formula, theory, remark, electron barrier height [eV]
Ni3S2(21-31) (R32)/AlN(10-10) (P63mc) interface, ML-r²SCAN+rVV10 with HSE06 band edges, this method failed a lab check, 3.17
Cu3Au(100) (Pm-3m)/Sr2SnS4(010) (Ama2) interface, ML-r²SCAN+rVV10 with HSE06 band edges, this method failed a lab check, 1.08
P4/mmm MnGa(001) on F-43m ZnS(110), ML-r²SCAN+rVV10 with HSE06 band edges, this method failed a lab check, 1.20
I4/mcm V5Si3(110) on F-43m AlP(110), ML-r²SCAN+rVV10 with HSE06 band edges, this method failed a lab check, 0.64
Pm-3m MgAg(110) on I-4 ZnGa2Te4(100), ML-r²SCAN+rVV10 with HSE06 band edges, this method failed a lab check, 0.93
Mo(110) (Im-3m)/CuAlTe2(001) (I-42d) interface, ML-r²SCAN+rVV10 with HSE06 band edges, this method failed a lab check, 1.77
NbRh3(111) (Pm-3m)/BaMoO4(001) (I41/a) interface, ML-r²SCAN+rVV10 with HSE06 band edges, this method failed a lab check, 1.10
Fm-3m Al(100) on R-3 Y6WO12(10-11), ML-r²SCAN+rVV10 with HSE06 band edges, this method failed a lab check, 0.29
P63/mmc Nb2AlC(0001) on P63/mmc WSe2(0001), ML-r²SCAN+rVV10 with HSE06 band edges, this method failed a lab check, 0.55
Pt(111) (Fm-3m)/ScBO3(10-11) (R-3c) interface, ML-r²SCAN+rVV10 with HSE06 band edges, this method failed a lab check, 3.26
Sr3SnO(110) (Pm-3m)/KHgF3(110) (Pm-3m) interface, ML-r²SCAN+rVV10 with HSE06 band edges, this method failed a lab check, -0.03
LiPd(10-10) (P-6m2)/HfSiO4(100) (I41/amd) interface, ML-r²SCAN+rVV10 with HSE06 band edges, this method failed a lab check, 2.45
NiSb2(010) (Pnnm)/ZnSe(110) (F-43m) interface, ML-r²SCAN+rVV10 with HSE06 band edges, this method failed a lab check, 1.09
Ga(111) (Cmce)/MgSiN2(010) (Pna21) interface, ML-r²SCAN+rVV10 with HSE06 band edges, this method failed a lab check, 2.73
Zr3O(0001) (R-3c)/ZrO2(001) (P42/nmc) interface, ML-r²SCAN+rVV10 with HSE06 band edges, this method failed a lab check, 0.94
Ac(111) (Fm-3m)/MgF2(110) (P42/mnm) interface, ML-r²SCAN+rVV10 with HSE06 band edges, this method failed a lab check, 1.70